| crystal | method | remark | n-type SBH [eV] |
|---|---|---|---|
| hexagonal tantalum diboride (10-11)/cubic gallium arsenide (110) Schottky contact | ML-r2SCAN+rVV10 with HSE06 band edges | this method failed a lab check | 0.50 |
| tetragonal Zr5Te4(110)/cubic boron arsenide (110) Schottky contact | ML-r2SCAN+rVV10 with HSE06 band edges | this method failed a lab check | 1.29 |
| cubic ruthenium aluminide (110)/tetragonal zinc thiogallate (100) Schottky contact | ML-r2SCAN+rVV10 with HSE06 band edges | this method failed a lab check | 1.73 |
| tetragonal tungsten disilicide (101)/tetragonal zirconia(001) Schottky contact, fit 3 | ML-r2SCAN+rVV10 with HSE06 band edges | this method failed a lab check | 1.04 |
| cubic MgPd(111)/cubic aluminum phosphide (100) Schottky contact | ML-r2SCAN+rVV10 with HSE06 band edges | this method failed a lab check | 0.80 |
| cubic trimolybdenum silicide (100)/cubic cadmium selenide (110) Schottky contact | ML-r2SCAN+rVV10 with HSE06 band edges | this method failed a lab check | -0.18 |
| fcc platinum(100)/β-TeO3(01-12) Schottky contact | ML-r2SCAN+rVV10 with HSE06 band edges | this method failed a lab check | 0.17 |
| tetragonal tantalum arsenide (101)/orthorhombic lead zirconate (001) Schottky contact | ML-r2SCAN+rVV10 with HSE06 band edges | this method failed a lab check | 0.61 |
| fcc lead(100)/rhombohedral Ba2BiSbO6(10-14) Schottky contact | ML-r2SCAN+rVV10 with HSE06 band edges | this method failed a lab check | 0.79 |
| tetragonal pentaniobium trisilicide (100)/cubic germanium(111) Schottky contact, fit 3 | ML-r2SCAN+rVV10 with HSE06 band edges | this method failed a lab check | 0.56 |
| tetragonal tantalum phosphide (103)/monoclinic ScAl3N4(010) [wurtzite (11-20)] Schottky contact, fit 2 | ML-r2SCAN+rVV10 with HSE06 band edges | this method failed a lab check | 2.35 |
| Pm-3m MgAu(100) on Pnma CaTiO3(001) | ML-r2SCAN+rVV10 with HSE06 band edges | this method failed a lab check | 0.15 |
| tetragonal tantalum dioxide (100)/hexagonal aluminum nitride (10-10) Schottky contact | ML-r2SCAN+rVV10 with HSE06 band edges | this method failed a lab check | 2.53 |
| tantalum nitride (10-10) (P-6m2)/cubic potassium tantalate (110) Schottky contact | ML-r2SCAN+rVV10 with HSE06 band edges | this method failed a lab check | -0.12 |
| cubic YMg(100)/silica(101) (P43212) Schottky contact, fit 2 | ML-r2SCAN+rVV10 with HSE06 band edges | this method failed a lab check | 1.93 |
| rhombohedral Bi3Se4(0001)/rock-salt magnesium oxide (100) Schottky contact, fit 2 | ML-r2SCAN+rVV10 with HSE06 band edges | this method failed a lab check | 4.92 |